A fitted model's guesses for real and hypothetical materials (not calculations):

Compound; Space group; System; Method; Adsorption energy of N by RPBE [eV]
B2FeN3; I-4m2; (103) surface; ML-RPBE; 1.07